# Surrogate-model predictions (not simulated directly)

With ML-DFT (r2SCAN), we obtain for ZnMg2La (No. 216) a unscreened plasma energy of free electrons of 4.5 eV.
Calculations on Ga5Ag7Ca (No. 44) with ML-DFT (r2SCAN) yield a unscreened plasma energy of free electrons of 4.8 eV.
Calculations on Al4ZnRu3 (No. 123) with ML-DFT (r2SCAN) yield a unscreened plasma energy of free electrons of 4.7 eV.
Calculations on Ir2CaSrSi2 (No. 99) with ML-DFT (r2SCAN) yield a unscreened plasma energy of free electrons of 3.5 eV.
With ML-DFT (r2SCAN), we obtain for Sn2Ni7Pd (No. 65) a unscreened plasma energy of free electrons of 3.6 eV.
With ML-DFT (r2SCAN), we obtain for Mn4Th6Si3Te6S3 (No. 141) a unscreened plasma energy of free electrons of 1.7 eV.
With ML-DFT (r2SCAN), we obtain for Ag2PtIr (Amm2) a unscreened plasma energy of free electrons of 5.6 eV.
Calculations on RuMnNb2 (No. 225) with ML-DFT (r2SCAN) yield a unscreened plasma energy of free electrons of 4.4 eV.
With ML-DFT (r2SCAN), we obtain for ScMgAgAl (F-43m) a unscreened plasma energy of free electrons of 5.1 eV.
With ML-DFT (r2SCAN), we obtain for LaNiPtIn (P-6m2) a unscreened plasma energy of free electrons of 4.4 eV.
Calculations on Sr4GeP (No. 123) with ML-DFT (r2SCAN) yield a unscreened plasma energy of free electrons of 2.4 eV.
With ML-DFT (r2SCAN), we obtain for Mg3Au4 (No. 139) a unscreened plasma energy of free electrons of 7.4 eV.
Calculations on Pt4Ir2Ni2Co4Dy3 (No. 164) with ML-DFT (r2SCAN) yield a unscreened plasma energy of free electrons of 3.1 eV.
With ML-DFT (r2SCAN), we obtain for In2Ag7Ba3 (No. 166) a unscreened plasma energy of free electrons of 3.1 eV.
With ML-DFT (r2SCAN), we obtain for Pd6YF (No. 123) a unscreened plasma energy of free electrons of 3.7 eV.
Calculations on Ca5Ge3Bi15Pb2 (No. 129) with ML-DFT (r2SCAN) yield a unscreened plasma energy of free electrons of 4.5 eV.
Calculations on Pt12PdAgTa4 (No. 143) with ML-DFT (r2SCAN) yield a unscreened plasma energy of free electrons of 2.3 eV.
With ML-DFT (r2SCAN), we obtain for PdNiTiGe (No. 119) a unscreened plasma energy of free electrons of 2.3 eV.
With ML-DFT (r2SCAN), we obtain for Al3GaRuY (No. 51) a unscreened plasma energy of free electrons of 3.9 eV.
With ML-DFT (r2SCAN), we obtain for CaCu3As2 (C2/m) a unscreened plasma energy of free electrons of 2.9 eV.
Calculations on Al2Ir2CoVTi2 (No. 115) with ML-DFT (r2SCAN) yield a unscreened plasma energy of free electrons of 1.6 eV.
Calculations on In2Pd2Ca2As3 (No. 119) with ML-DFT (r2SCAN) yield a unscreened plasma energy of free electrons of 3.2 eV.
Calculations on Te6BiAs2S3 (No. 12) with ML-DFT (r2SCAN) yield a unscreened plasma energy of free electrons of 2.9 eV.
Calculations on Hf2RuAl3 (R-3m) with ML-DFT (r2SCAN) yield a unscreened plasma energy of free electrons of 4.2 eV.
Calculations on Rh3Sn4Ni2Zn3Sr6 (No. 69) with ML-DFT (r2SCAN) yield a unscreened plasma energy of free electrons of 2.8 eV.
With ML-DFT (r2SCAN), we obtain for AgNi4La2As3 (No. 115) a unscreened plasma energy of free electrons of 3.2 eV.
With ML-DFT (r2SCAN), we obtain for Ni8Fe5Nb2Gd3 (No. 123) a unscreened plasma energy of free electrons of 2.8 eV.
With ML-DFT (r2SCAN), we obtain for ZnCuPtPd (No. 2) a unscreened plasma energy of free electrons of 6.2 eV.
Calculations on Cu2MgLuBa5Si (No. 162) with ML-DFT (r2SCAN) yield a unscreened plasma energy of free electrons of 1.9 eV.
Calculations on Au8SrBa3 (No. 156) with ML-DFT (r2SCAN) yield a unscreened plasma energy of free electrons of 3.1 eV.
Calculations on Cr4Ti5Te13 (No. 139) with ML-DFT (r2SCAN) yield a unscreened plasma energy of free electrons of 1.6 eV.
Calculations on La4Au2As5 (C2/m) with ML-DFT (r2SCAN) yield a unscreened plasma energy of free electrons of 2.0 eV.